- Sc3Na2Fe3Si3 [Imm2]: ML-r2SCAN states at Fermi level 0.452 per eV per atom
- trigonal RuAs2O5 [P321]: ML-r2SCAN+rVV10 volume 13.9 Å³ per atom
- U2Mn4Sn4Au2O17 [P-1]: ML-r2SCAN+U shifted to the HSE06 gap refractive index at 589 nm 2.45
- Sr3(GdO3)2 [R-3c]: ML-r2SCAN electron mass (in the ab plane) 1.54 m_e